* Al7NbSi16O42(O2)3 (P1): ML-r2SCAN+rVV10 bulk modulus B 59 GPa
* Ba2VWO6 (C2/m): ML-r2SCAN+U (remark: without LO-TO splitting) maximum zone-center phonon frequency (no LO-TO splitting) 764 1/cm
* Zr2ScBPt (Cm), (11-1) slab: ML-r²SCAN work function 3.41 eV
* Na2ZrSn3Se6 (C2/m): ML-r2SCAN+rVV10 average lattice thermal conductivity κ_L at room temperature without isotope scattering (Boltzmann transport equation, r2SCAN) 0.86 W m-1 K-1
* AgHg2AlS4 (I-42m): ML-HSE06 with spin-orbit coupling where it matters, over all directions effective mass of electrons 0.165 m_0
* amorphous Al2O3 covered by crystalline Ni3Cu, interfacial oxygen 7 nm⁻²: ML-r²SCAN (remark: a learned potential made the glass) work of adhesion W_ad for rigid separation 1.91 J/m²
* amorphous Zr0.8Hf0.2O1.71N0.19 on 3C-SiC: ML-r2SCAN with hybrid band edges (remark: a learned potential made the glass; this method failed a lab check) conduction-band offset ΔE_c (barrier for electrons) 1.70 eV
* amorphous Pb59Zr41 oxynitride with 30% N: ML-r²SCAN (remark: a learned potential made the glass) dielectric constant κ (static) 24.5
* RbCdAsCl6 (P312): ML-HSE06 high-frequency dielectric constant 3.08
* KMgMoF6 (P-1): ML-r2SCAN+U predicted band gap 4.37 eV
* TiNi on Si(001): ML-r2SCAN with HSE06 band edges (remark: this method failed a lab check) n-type Schottky barrier 0.35 eV
* Zn7Mo15IrO52(AsO4) (P1): ML-r²SCAN E_f -1.89 eV atom⁻¹
* Pt3Pd2Au (P-3m1): ML-r²SCAN free-carrier plasma frequency 6.18 eV
* C2/c CaGa4O7(20-1) on C2/m Gd3AsS3(100), fit 2: ML-r2SCAN+rVV10 with HSE06 band edges (remark: 4f levels left out) barrier height for holes going from the film to the substrate -3.20 eV
* LaErSeSF2 (P1), at 300 K: ML-r²SCAN k_L (no isotope scattering) 2.64 W m-1 K-1
* melt-quenched amorphous Si0.55Mg0.45O1.55: ML-HSE06 (remark: a learned potential made the glass) predicted bandgap energy with band tails included 5.43 eV
* MgZn3S4 (P-43m), point defect Li_Zn: ML-r2SCAN with HSE06 band edges (remark: further charges may be stable) (0/-) level relative to the valence band maximum 0.51 eV
* Y2AlInN4 (R-3m), temperature: 300: ML-r²SCAN average lattice thermal conductivity κ_L at room temperature without isotope scattering (Boltzmann transport equation, r2SCAN) 8.7 W m-1 K-1
* RbBrF6 (R-3): ML-HSE06 high-frequency dielectric constant 2.39
* PaO(BO3) (P-1), (10-1) surface: ML-r²SCAN VBM depth below vacuum 7.20 eV
* P-3m1 HfS2(0001) on P63/mmc MoSe2(0001): ML-r2SCAN+rVV10 with HSE06 band edges barrier height for holes going from the film to the substrate -1.32 eV
* Mn (Pm-3n): ML-r²SCAN electrical resistivity at 300 K 93 uOhm cm
* melt-quenched amorphous As11In22S67: ML-r2SCAN with HSE06's shift (remark: a learned potential made the glass; this method failed a lab check) predicted optical gap E_opt from Tauc extrapolation 2.08 eV
* CrNi15Zn4 (P4/mmm): ML-r²SCAN electrical resistivity at 300 K 20.6 uOhm cm
* amorphous HfSiO4 covered by HfSi: ML-r²SCAN (remark: a learned potential made the glass; this method failed a lab check) effective work function (EWF) 3.97 eV
* Sc2Si2O7 (P21/c), (101) slab: ML-r²SCAN VBM depth below vacuum 7.29 eV
* amorphous Ta90Sc10 oxide: ML-r²SCAN (remark: a learned potential made the glass) dielectric constant κ (static) 18.8
* Ra3Pd2 (P63/mmc), (10-11) slab: ML-r²SCAN work function 2.28 eV
* BaZnCrF7 (P21/c), at 300 K: ML-r2SCAN+U k_L (no isotope scattering) 1.50 W m-1 K-1
* VMo2NiP4 (P-3m1), (10-10) slab: ML-RPBE H adsorption energy (RPBE) -0.43 eV
* melt-quenched amorphous Zr0.8Pb0.2O1.8: ML-r2SCAN+rVV10 (remark: a learned potential made the glass) material density 6.08 g cm⁻³
* TlAlCr2O8 (C2/m), (10-1) slab, from the bulk band edges: ML-HSE06 VBM depth below vacuum 8.75 eV